Estimated by a model fitted to DFT

At the estimated hybrid DFT (HSE06) level, B at the Hf position complexed with W at the Hf position in m-HfO₂ shows an association energy for B_{Hf}′ + W_{Hf}•• → (B_{Hf}–W_{Hf})• (isolated defects minus complex) of 1.11 eV. At the ML-predicted hybrid DFT (HSE06) level, Al at the Ti position complexed with Si at the Ti position in anatase (TiO₂) shows an association energy for Al_{Ti}′ + Si_{Ti}× → (Al_{Ti}–Si_{Ti})′ (isolated defects minus complex) of 0.19 eV. According to ML-hybrid DFT (HSE06), As at the N position complexed with Sc at the Al position in AlN has an association energy for As_{N}••• + Sc_{Al}× → (As_{N}–Sc_{Al})••• (isolated defects minus complex) of 0.58 eV. According to ML-hybrid DFT (HSE06), Zn at the Ga position complexed with Ni in an interstitial position in CuAu-I ordered InGaAs₂ (alloy in an ordered configuration) has an association energy for Fermi energy at the conduction band edge (isolated defects minus complex) of 0.19 eV.